CdClO15Rb4V5 [P4, No. 75] by ML-r2SCAN => maximum shear piezoelectric coefficient d 25.1 pC/N
W7MoSe16 [P-6m2] by ML-r2SCAN => maximum shear piezoelectric coefficient d 0.57 pC/N
Na2O7SSe [Cm, No. 8] by ML-r2SCAN and HSE06 => maximum shear piezoelectric coefficient d 20.6 pC/N
Zr2Ni2InSb [I-42m] by ML-r2SCAN => maximum shear piezoelectric coefficient d 1.56 pC/N
CrHSe [P-6m2, No. 187] by ML-r2SCAN => maximum shear piezoelectric coefficient d 4.7 pC/N
Cd2Mg5S4Te5Zn2 [C2, No. 5] by ML-r2SCAN+rVV10 and r2SCAN => maximum shear piezoelectric coefficient d 7.1 pC/N
Al2Cr3LiSe8 [R3m, No. 160] by ML-r2SCAN and PBEsol+U => maximum shear piezoelectric coefficient d 2.93 pC/N
AuS2Y [P3m1, No. 156] by ML-r2SCAN => maximum shear piezoelectric coefficient d 21.8 pC/N
LuO3Y [P6_3cm, No. 185] by ML-r2SCAN => maximum shear piezoelectric coefficient d 0.83 pC/N
Cu2SSe3SiSn [Cm, No. 8] by ML-r2SCAN => maximum shear piezoelectric coefficient d 10.6 pC/N
Cu3S2Se2Ta [Cmm2, No. 35] by ML-r2SCAN => maximum shear piezoelectric coefficient d 5.6 pC/N
Ag2MoSe4 [I-42m] by ML-r2SCAN+rVV10 and r2SCAN => maximum shear piezoelectric coefficient d 8.1 pC/N
BiCoSiV [Cc, No. 9] by ML-r2SCAN => maximum shear piezoelectric coefficient d 22.6 pC/N
CaMg4P8Se24Zn3 [R3, No. 146] by ML-r2SCAN+rVV10 and r2SCAN => maximum shear piezoelectric coefficient d 3.7 pC/N
CaN4SrTi2 [P4mm, No. 99] by ML-r2SCAN => maximum shear piezoelectric coefficient d 18.1 pC/N
Al4RaSe7 [Pc, No. 7] by ML-r2SCAN+rVV10 and r2SCAN => maximum shear piezoelectric coefficient d 16.3 pC/N
Ge2MgNa4S6 [C2, No. 5] by ML-r2SCAN => maximum shear piezoelectric coefficient d 3.9 pC/N
Be5Mn15S8Se12 [P-43m, No. 215] by ML-r2SCAN => maximum shear piezoelectric coefficient d 3.7 pC/N
Ni3MnO7 [Pm] by ML-r2SCAN+U and HSE06 => maximum shear piezoelectric coefficient d 4.2 pC/N
CCs4I3N [Cm, No. 8] by ML-r2SCAN => maximum shear piezoelectric coefficient d 18.3 pC/N
Mg4MnSTe4 [I-4, No. 82] by ML-r2SCAN+rVV10 and HSE06 => maximum shear piezoelectric coefficient d 8.3 pC/N
GdMg2O6Ta [R3, No. 146] by ML-r2SCAN => maximum shear piezoelectric coefficient d 10.2 pC/N
BeCd2F6 [R3, No. 146] by ML-r2SCAN+U and HSE06 => maximum shear piezoelectric coefficient d 19.3 pC/N
BeGeN2 [I-42d, No. 122] by ML-r2SCAN => maximum shear piezoelectric coefficient d 0.48 pC/N